# Neural-network predictions

[ML-r2SCAN] (100) SnZrHfO6 surface [No. 102], from the bulk band edges: ionization potential = 8.07 eV
[ML-HSE06] (010) SnTi7Ge8Se48 surface [No. 7], from the bulk band edges: ionization potential = 5.73 eV
[ML-r2SCAN] (10-1) Bi3NiO8 surface [No. 14], from the bulk band edges: ionization potential = 6.49 eV
[ML-HSE06] (001) FeBeP2O7 surface [No. 14], from the bulk band edges: ionization potential = 6.99 eV
[ML-HSE06] (110) Bi2Ni2ZrMg surface [No. 122], from the bulk band edges: ionization potential = 3.88 eV
[ML-HSE06] (100) SnSm2TeO4 surface [No. 140], from the bulk band edges (remark: 4f levels left out): ionization potential = 4.52 eV
[ML-HSE06] NpCo4Rh2S10 [P-1], (001) surface, from the bulk band edges: ionization potential = 5.69 eV
[ML-r2SCAN] (021) GaLiO2 surface [No. 8], from the bulk band edges: ionization potential = 6.82 eV
[ML-HSE06] (001) ZnLa2BaTe5 surface [No. 140], from the bulk band edges: ionization potential = 4.29 eV
[ML-HSE06] (110) Fr2S3 surface [No. 36], from the bulk band edges: ionization potential = 3.94 eV
[ML-r2SCAN] (001) MgSiTeO5 surface [No. 2], from the bulk band edges: ionization potential = 6.49 eV
[ML-r2SCAN] (310) ScSbO4 surface [No. 141], from the bulk band edges: ionization potential = 7.93 eV
[ML-r2SCAN] (10-1) NdSO5H surface [No. 14], from the bulk band edges (remark: 4f levels left out): ionization potential = 7.66 eV
[ML-r2SCAN] (010) Ba2AgCu2O8 surface [No. 12], from the bulk band edges: ionization potential = 4.97 eV
[ML-r2SCAN] (001) Sr2SiO4 surface [No. 91], from the bulk band edges: ionization potential = 4.02 eV
[ML-HSE06] RbH [Fm-3m], (100) surface, from the bulk band edges: ionization potential = 4.17 eV